Machine-learning estimates, not calculations

Within estimated HSE06, a complex of F in place of one S atom and Sr at a W site in tungstenite (WS2) (P63/mmc) is found to have a stabilization energy of the pair in F_S(+1) + Sr_W(0) → F_S–Sr_W(+1) of 1.8 eV.
The Mo_Zn substitutional defect next to the Zn_O substitutional defect in B4 ZnO was studied in surrogate HSE06, where its association energy for Mo_Zn(+3) + Zn_O(+4) → Mo_Zn–Zn_O(+7) equals -2.92 eV.
A Li atom at an interstitial site beside an O vacancy in m-HfO2 was studied in ML-HSE06, where its pair binding energy at total charge 0 equals 1.24 eV.
Ge on Al's site next to Si on Al's site in θ-Al2O3 was studied in ML-HSE06, where its charge-neutral pair binding energy equals 2.14 eV.
Within ML-predicted HSE06, a Fe interstitial beside Al replacing a Ga atom in wurtzite GaN is found to have an energy gain upon Al_Ga(0) + Fe_i(+2) → Al_Ga–Fe_i(+2) of 0.04 eV.
Zn replacing a Si atom next to a Mn atom at an interstitial site in diamond cubic Si was studied in surrogate HSE06, where its binding energy (positive if they attract) (between neutral defects) equals 2.65 eV.
Within ML-predicted HSE06, the Si-on-Ga substitution as a nearest neighbour of the K_i defect in InGaZnO4 (P2/m) (an ordered alloy) is found to have a binding energy of the +2 complex of -0.24 eV.
Within surrogate HSE06, a pair made of magnesium on the silicon site and a vanadium interstitial in sinoite (N₂OSi₂) is found to have an E_bind (Mg_Si⁰ + vanadiumᵢ⁺² -> (Mg_Si-vanadiumᵢ)⁺², positive means attraction) of 3 eV.
An empty O lattice site with substitutional Ca on the Zr site as its nearest neighbour in HfZrO4 (Pc) (an ordered alloy) was studied in ML-predicted HSE06, where its binding energy (attraction positive) for Ca_Zr(0) + v_O(+2) → Ca_Zr–v_O(+2) equals 0.91 eV.
The nearest-neighbour configuration of the O-on-C substitution and a single N interstitial in zinc-blende SiC was studied in estimated HSE06, where its charge-neutral pair binding energy equals 2.88 eV.
Te on N's site next to interstitial N in wurtzite AlN was studied in estimated HSE06, where its binding energy (Fermi level at mid-gap) equals 1.24 eV.
Within estimated HSE06, B on Si's site next to interstitial Cr in β-Si3N4 is found to have a stabilization energy of the pair in B_Si(-1) + Cr_i(+2) → B_Si–Cr_i(+1) of 2.45 eV.
Within ML-predicted HSE06, Se at an As site paired with substitutional Zr on the Ga sublattice in zinc-blende GaAs (F-43m) is found to have a pair binding energy (Se_As(+1) + Zr_Ga(+1) + 2 e⁻ → Se_As–Zr_Ga(0)) of 0.17 eV.
Within ML-estimated HSE06, the Mg_Ge-Ti_Ge complex in rutile GeO2 is found to have a binding energy (positive if they attract) (Mg_Ge(0) + Ti_Ge(0) → Mg_Ge–Ti_Ge(0)) of 0.3 eV.
Within ML-predicted HSE06, Cl on O's site next to interstitial Li in bixbyite In2O3 is found to have a Fermi-level-dependent binding energy at the conduction band's bottom of -0.29 eV.
Within ML-HSE06, a single Si atom replacing O and Al substituting for Zr on neighbouring sites in baddeleyite (ZrO2) is found to have a binding energy (positive if they attract) (Fermi level at the host's own trapped hole's level) of 2.04 eV.
Within ML-predicted HSE06, the nearest-neighbour pair of a single Si atom replacing Te and the Zn_Cd substitutional defect in zinc-blende CdTe (F-43m) is found to have a binding energy (attraction positive) for Si_Te(-2) + Zn_Cd(0) → Si_Te–Zn_Cd(-2) of 0 eV.
Within estimated HSE06, Ti on the Mg site beside a Te_O substitution in rock-salt MgO is found to have a stabilization energy of the pair in Te_O(0) + Ti_Mg(+2) → Te_O–Ti_Mg(+2) of 0.8 eV.
The Ag_Ti substitutional defect and one Si atom in place of a host Ti atom side by side in rutile TiO2 (P42/mnm) was studied in ML-estimated HSE06, where its neutral complex dissociation energy equals 0.42 eV.
Within ML-predicted HSE06, the Fe_Ga substitutional defect adjacent to the As-on-O substitution in β-Ga2O3 (C2/m) is found to have a fixed-charge binding energy for As_O(+5) + Fe_Ga(+1) → As_O–Fe_Ga(+6) of 0.19 eV.
A complex of Y on the In sublattice and Mg at a site normally held by In at nearest-neighbour separation in zinc-blende InP was studied in ML-predicted HSE06, where its binding energy, neutral complex from neutral partners equals 0 eV.
Within ML-predicted HSE06, Mg occupying one Hf site and the P-on-O substitution side by side in hafnon, HfSiO4 is found to have a binding energy evaluated at the conduction band's bottom of -0.66 eV.
A Ga_P substitution paired with a Nb_Ga substitution in zinc-blende GaP was studied in ML-predicted HSE06, where its binding energy for E_F pinned at mid-gap equals 1.67 eV.